Machine-learning estimates, not calculations

1. film of Pm-3m CsPbF3(100) on I4/mmm SrO2(001): ML-estimated r²SCAN+rVV10 work of separation 0.55 J/m²
2. film of Fm-3m Pb(100) on C2/m Al2O3(100): ML-estimated r²SCAN+rVV10 (remark: this method failed a lab check: work of separation) work of separation 0.37 J/m²
3. film of Pm-3m NiAl(110) on R-3m RbErO2(0001): ML-estimated r²SCAN+rVV10 (remark: this method failed a lab check: work of separation) work of separation 0.35 J/m²
4. film of P213 PdGa(100) on Fm-3m HfN(100): ML-estimated r²SCAN+rVV10 work of separation 2.29 J/m²